{"compound": "rhombohedral bismuth(0001) on an orthorhombic magnesium orthosilicate (100) substrate", "method": "ML-r2SCAN+rVV10 with HSE06 band edges", "remark": "this method failed a lab check", "electron barrier [eV]": 4.05}
{"compound": "orthorhombic Y2AgAu3Ir4", "space_group": "Amm2", "method": "ML-r2SCAN", "bulk modulus [GPa]": 172}
{"compound": "orthorhombic Mn2Rh3Co", "space_group": "Cmmm", "method": "ML-r2SCAN", "estimated band gap [eV]": 0.00}
{"compound": "tetragonal NaCaWReO8", "space_group": "I-4", "method": "ML-r2SCAN", "electronic permittivity": 3.36}
{"compound": "lanthanum hafnium zinc silicon oxide glass (La0.33Hf0.3Zn0.28Si0.09O1.555)", "method": "ML-r2SCAN with HSE06's shift", "remark": "a learned potential made the glass; this method failed a lab check", "estimated Tauc gap [eV]": 4.95}
{"compound": "Te-As-Ge glass (34 at.% As and 11 at.% Ge, balance Te)", "method": "ML-r2SCAN+D3", "remark": "a learned potential made the glass", "formation energy [eV/atom]": 0.11}
{"compound": "Y3Mo on top of amorphous alumina", "method": "ML-r2SCAN", "remark": "a learned potential made the glass", "unrelaxed work of separation [J/m²]": 3.57}
{"compound": "rhombohedral SrCo2Ga", "space_group": "R-3m", "system": "(10-14) surface", "method": "ML-r2SCAN", "work function [eV]": 3.17}
{"compound": "WSc3", "space_group": "I4/mmm", "method": "ML-r2SCAN", "phonon-limited resistivity at 300 K [μΩ cm]": 78}
{"compound": "bcc niobium(110) on a hexagonal tungsten disulfide (0001) substrate", "method": "ML-r2SCAN+rVV10 with HSE06 band edges", "remark": "this method failed a lab check", "electron barrier [eV]": 0.68}
{"compound": "orthorhombic BaLa2VN4", "space_group": "Cmcm", "method": "ML-r2SCAN", "energy of formation [eV/atom]": -1.38}
{"compound": "cubic Mg6Fe16Ge7", "space_group": "Fm-3m", "method": "ML-r2SCAN", "shear modulus [GPa]": 53}
{"compound": "Pt(001) on Li3PO4(110) (lithiophosphate structure)", "method": "ML-r2SCAN+rVV10 with HSE06 band edges", "electron barrier [eV]": 5.22}
{"compound": "triclinic C6H20LaGaO", "space_group": "P-1", "method": "ML-r2SCAN+rVV10", "hole mass [m_e]": 9.9}
{"compound": "Na2Cu2B12O21", "space_group": "C2/c", "method": "ML-r2SCAN", "shear modulus [GPa]": 27.7}
{"compound": "orthorhombic BaPdSn2", "space_group": "Cmcm", "method": "ML-PBEsol + spin-orbit coupling", "phonon-limited resistivity at 300 K [μΩ cm]": 32.8}